Approximate values from a learned model for real and hypothetical materials (not simulated directly)

1. BaSb4O6 (P4/mmm), O migration by the vacancy mechanism, path: the easiest: ML-r2SCAN on a learned potential's paths migration barrier 0.59 eV
2. germanous oxide (P21), Ge vacancy (v(Ge)) diffusion, ion charge: 2, path: the easiest: ML-r2SCAN+rVV10 on a learned potential's paths migration barrier 0.73 eV
3. Ba12RhAg5 (C2/m), Ba migration by the vacancy mechanism, path: the easiest: ML-r2SCAN+rVV10 on a learned potential's paths migration barrier 0.52 eV
4. Pd16Se7 (I-43m), diffusion of interstitial Se, path: the easiest: ML-r2SCAN on a learned potential's paths migration barrier 0.61 eV
5. Tl2SnSeS (P21/m), S vacancy (v(S)) diffusion, ion charge: -2, path: the easiest: ML-HSE06 on a learned potential's paths migration barrier 0.85 eV
6. titanium(IV) oxide (P-3m1), O vacancy (v(O)) diffusion, ion charge: -2, path: the easiest: ML-HSE06 on a learned potential's paths migration barrier 0.84 eV
7. RaMoO4 (I41/a), Ra vacancy (v(Ra)) diffusion, ion charge: 2, path: the easiest: ML-r2SCAN on a learned potential's paths migration barrier 1.58 eV
8. ZnSi3 (I4/mmm), diffusion of interstitial Si, path: the easiest: ML-r2SCAN on a learned potential's paths migration barrier 0.25 eV
9. Fe2NiB2 (P4/mbm), B migration by the vacancy mechanism, path: the easiest: ML-r2SCAN on a learned potential's paths migration barrier 1.13 eV
10. Ba2GeO4 (Pnma), Ba migration by the vacancy mechanism, charge: 2, path: the easiest: ML-HSE06 on a learned potential's paths migration barrier 1.33 eV
11. strontium tin oxide (Pm-3m), O vacancy (v(O)) diffusion, ion charge: -2, path: the easiest: ML-HSE06 on a learned potential's paths migration barrier 0.53 eV
12. zirconium disilicide (P6/mmm), Si vacancy (v(Si)) diffusion, path: the easiest: ML-r2SCAN on a learned potential's paths migration barrier 0.29 eV
13. RbCeS2F (P21/m), F migration by the vacancy mechanism, charge: -1, path: the easiest: ML-HSE06 on a learned potential's paths migration barrier 0.74 eV
14. LaSnBi3 (Pbcm), diffusion of interstitial Bi, path: the easiest: ML-r2SCAN+rVV10 on a learned potential's paths migration barrier 0.13 eV
15. Sr4MnN4 (Pnma), Sr migration by the vacancy mechanism, charge: 3, path: the easiest: ML-r2SCAN on a learned potential's paths migration barrier 0.99 eV
16. HfZr3O4 (Pm-3m), O vacancy (v(O)) diffusion, path: the easiest: ML-r2SCAN on a learned potential's paths migration barrier 1.85 eV
17. scandium monosulphide (Fm-3m), S vacancy (v(S)) diffusion, path: the easiest: ML-r2SCAN on a learned potential's paths migration barrier 2.22 eV
18. Cu2HfO3 (C2/c), O migration by the interstitial mechanism, charge: 2, path: the easiest: ML-r2SCAN on a learned potential's paths migration barrier 0.79 eV
19. Ra2Nb2O7 (Cmc21), Ra vacancy (v(Ra)) diffusion, ion charge: 2, path: the easiest: ML-HSE06 on a learned potential's paths migration barrier 1.66 eV
20. Ca3Y2Sb4 (P212121), Ca vacancy (v(Ca)) diffusion, ion charge: 2, path: the easiest: ML-r2SCAN on a learned potential's paths migration barrier 0.94 eV
21. Sr3CaGe2 (Ibam), Sr migration by the interstitial mechanism, path: the easiest: ML-HSE06 on a learned potential's paths migration barrier 0.38 eV
22. cadmium(II) selenide (F-43m), diffusion of interstitial Se, path: the easiest: ML-r2SCAN+rVV10 on a learned potential's paths migration barrier 0.20 eV
23. MgBe2O3 (Imm2), O vacancy (v(O)) diffusion, ion charge: -2, path: the easiest: ML-r2SCAN on a learned potential's paths migration barrier 1.34 eV
24. cuprous phosphate (P-3m1), Cu vacancy (v(Cu)) diffusion, ion charge: 1, path: the easiest: ML-r2SCAN on a learned potential's paths migration barrier 0.18 eV
25. Ru3Al (P63/mmc), Ru migration by the interstitial mechanism, path: the easiest: ML-r2SCAN on a learned potential's paths migration barrier 0.47 eV
26. KGaSi3O8 (P-1), O migration by the vacancy mechanism, charge: -2, path: the easiest: ML-HSE06 on a learned potential's paths migration barrier 0.91 eV
27. Ba2Hf7O16 (R-3), Ba vacancy (v(Ba)) diffusion, ion charge: 2, path: the easiest: ML-r2SCAN on a learned potential's paths migration barrier 1.26 eV
28. Fr2NiP2 (Cmcm), Ni migration by the interstitial mechanism, charge: 3, path: the easiest: ML-HSE06 on a learned potential's paths migration barrier 0.76 eV
29. magnesium hexafluoroantimonate (P-1), diffusion of interstitial Mg, ion charge: 2, path: the easiest: ML-r2SCAN+rVV10 on a learned potential's paths migration barrier 1.84 eV
30. Na2YScS4 (P2/m), S vacancy (v(S)) diffusion, ion charge: -2, path: the easiest: ML-HSE06 on a learned potential's paths migration barrier 1.38 eV
31. SrPdO3 (R-3c), Sr vacancy (v(Sr)) diffusion, ion charge: 3, path: the easiest: ML-HSE06 on a learned potential's paths migration barrier 2.55 eV
32. Ba7SrTi8O24 (I4mm), O migration by the vacancy mechanism, charge: -2, path: the easiest: ML-HSE06 on a learned potential's paths migration barrier 0.61 eV